# Neural-network predictions (not calculations)

AgCu4Ge [P-6] / ML-r2SCAN / plasma frequency 6.41 eV
Y7Hf4C7(001) slab [P2/m, #10] / ML-r2SCAN / work function 3.29 eV
RbCr3Ir2O8 [C2/m, #12] / ML-r2SCAN / estimated band gap 0.21 eV
β-Ga0.5Al1.5O3/β-AlGa0.5In0.5O3 on β-Ga2O3(−201) / an ML model of a dielectric-dependent hybrid + SOC (remark: this method failed a lab check) / hole barrier from the first layer into the second -0.60 eV